Machine-learning estimates, not calculations

Formula; Method; Remark; Work of separation W_sep [J m⁻²]
hexagonal MoP(101̄0) deposited on hexagonal Ti₃SiC₂(0001); estimated r²SCAN+rVV10; -; 4.8
orthorhombic NiSb₂(010) deposited on cubic Bi₄Ge₃O₁₂(110); estimated r²SCAN+rVV10; this method failed a lab check: work of separation; 0.7